Formula  Symmetry  Method  Remark  Highest Γ-point phonon frequency [cm-1]
Sr9Hf9Ti2O29  #6  ML-r2SCAN  without LO-TO splitting  804
GeW2O6  #7  ML-r2SCAN+rVV10  without LO-TO splitting  866
Ba2Ca2Sb2O  #139  ML-r2SCAN+rVV10  without LO-TO splitting  284
NaCu3HfSnO6  C2  ML-r2SCAN  without LO-TO splitting  720
Al2Cd2SiGeSb6  #186  ML-r2SCAN  without LO-TO splitting  372
SbCS2Cl  Pnma  ML-r2SCAN  without LO-TO splitting  1316
PbBi2O4  #5  ML-r2SCAN  without LO-TO splitting  581
BaIn4Se7  #31  ML-r2SCAN  without LO-TO splitting  247
KLiMgTe2  #119  ML-r2SCAN+rVV10  without LO-TO splitting  351
SrFe2O4  #62  ML-r2SCAN+U  without LO-TO splitting  633
PbSnO4  #88  ML-r2SCAN  without LO-TO splitting  684
TiV8Zn6FeO24  #11  ML-r2SCAN+U  without LO-TO splitting  767
Zr3C2Bi2  R-3m  ML-r2SCAN  without LO-TO splitting  630
TaNbO4  I41/a  ML-HSE06  without LO-TO splitting  785
Ta5VSb2  P42/mnm  ML-r2SCAN  without LO-TO splitting  292
Ni2MnF6  #136  ML-r2SCAN+U  without LO-TO splitting  520
BaSiP2  I-42d  ML-r2SCAN  without LO-TO splitting  479
K2Na4Sn3P6  #72  ML-HSE06+D3  without LO-TO splitting  363
Cs2CaFeCl7  #36  ML-r2SCAN+U+rVV10  without LO-TO splitting  343
K2SnF6  Pnna  ML-r2SCAN  without LO-TO splitting  580
Ba6La10Mg4Ni5O30  #12  ML-r2SCAN+U  without LO-TO splitting  685
ThCr2Si2-type LaNi2As2  -  ML-r2SCAN  without LO-TO splitting  239
Hf5BAs4  #87  ML-r2SCAN  without LO-TO splitting  501
Ca2HgB6O12  #148  ML-r2SCAN  without LO-TO splitting  1515